ML estimates (not first-principles results).

Bi(0001) in contact with MgAl2O4(001) by ML-r²SCAN+rVV10 with HSE06 band edges → φ_Bn 3.47 eV
C15H10Cl2N2O2 [P-1] by ML-r²SCAN+rVV10 → bulk elastic modulus 13.6 GPa
YbPS4 [I41/acd, No. 142] by ML-r2SCAN meta-GGA → electron effective mass 20.3 m_e
HgIn4Br5 [P4/m] by ML-HSE06 hybrid DFT → estimated electronic band gap 0.06 eV
KHF2 [I4/mcm, No. 140], Tb on the K site by ML-HSE06 hybrid DFT (remark: further charges may be stable; 4f levels left out) → charge-state transition level (0/+) referenced to the VBM 7.29 eV
amorphous Si74Ta26 oxynitride with 22% N by ML-r2SCAN meta-GGA (remark: a learned potential made the glass) → energy of formation per atom -2.41 eV/atom
MgTa2N3 [P63/mcm, No. 193], interstitial H by an ML model of the study of a defect (r²SCAN, against HSE06's band edges) (remark: further charges may be stable) → defect formation energy for a midgap Fermi level, minimized over the allowed atomic chemical potentials 2.82 eV
K6Ba9AlIn5P15 [P-1, No. 2] by ML-HSE06 hybrid DFT → estimated electronic band gap 0.31 eV
CsAgCaCl4 [P21/m, No. 11] by ML-r²SCAN+rVV10 → enthalpy of formation -2.05 eV/atom
Hf9W4B [P63/mmc], (10-11) surface by ML-r2SCAN meta-GGA → surface energy σ 2.52 J/m^2
KBaVWO6 [F-43m, No. 216], neutral O monovacancy, at the O-rich extreme by ML-r2SCAN meta-GGA → formation energy 5.61 eV
2L-GeBi2S4 by ML-r²SCAN+rVV10 (remark: this method failed a lab check) → work of separation 0.285 J/m^2
GaAlAs2 [P-4m2, No. 115], antisite Al on the Ga sublattice by ML-HSE06 hybrid DFT (remark: further charges may be stable) → charge-state transition level (−/0) referenced to the VBM 2.08 eV
C14H7ClN4O5 [P-1], at 300 K by ML-r²SCAN+U → isotopically pure κ_ph 1.72 W/m-K
amorphous Ge0.09As0.17Sb0.23Se0.51 by ML-r²SCAN+rVV10 (remark: a learned potential made the glass) → modulus of elasticity in tension 19.1 GPa
BeGeAsP [Cc, No. 9], As monovacancy by ML-HSE06 hybrid DFT (remark: further charges may be stable) → charge-state transition level (−/0) referenced to the VBM 0.87 eV
Ca(SH)I [P63mc, No. 186] by ML-HSE06 hybrid DFT → optical dielectric constant 3.41
Sn(100) in contact with LaPO4(001) by ML-r²SCAN+rVV10 with HSE06 band edges → φ_Bn 3.18 eV
KGeTaO5 [P-1, No. 2] by ML-r2SCAN meta-GGA → enthalpy of formation -2.52 eV/atom
Ca3Mg6WN10 [P1] by ML-r2SCAN meta-GGA → isotopically pure average lattice thermal conductivity at 300 K (r2SCAN, BTE) 6.5 W/m-K
MgNi3P2 [C2/m] by ML-r2SCAN meta-GGA → enthalpy of formation -0.60 eV/atom
Zr2V2Ag [I4/mmm, No. 139], vanadium vacancy hopping, path: the easiest by ML-r²SCAN on a learned potential's paths → migration energy 0.79 eV
Ti6SnBi [Amm2], (110) surface by ML-RPBE → nitrogen adsorption energy calculated with the RPBE functional -2.96 eV
1L GeS/Sn(101) interface by ML-r²SCAN+rVV10 → unrelaxed work of separation W_sep 0.46 J/m^2